According to ML-r2SCAN with HSE06's shift, non-crystalline germanium-silicon-tellurium-selenium (30 at.% Ge, 4 at.% Si, 28 at.% Te and 38 at.% Se) (remark: a learned potential made the glass; this method failed a lab check) has a predicted optical gap E_opt from Tauc extrapolation of 0.91 eV.

At the ML-r2SCAN with HSE06's shift level, non-crystalline Si₂₁.₅Al₁₆.₉Sr₃.₈O₂₈.₉N₂₈.₉ (remark: a learned potential made the glass; this method failed a lab check) shows a predicted optical gap E_opt from Tauc extrapolation of 4.91 eV.

According to ML-r2SCAN with HSE06's shift, non-crystalline silicon-antimony-selenium (10 at.% Si, 9 at.% Sb and 81 at.% Se) (remark: a learned potential made the glass; this method failed a lab check) has a predicted optical gap E_opt from Tauc extrapolation of 1.47 eV.

According to ML-r2SCAN with HSE06's shift, amorphous Ge29Sb7Te33Se31 (remark: a learned potential made the glass; this method failed a lab check) has a predicted optical gap E_opt from Tauc extrapolation of 0.84 eV.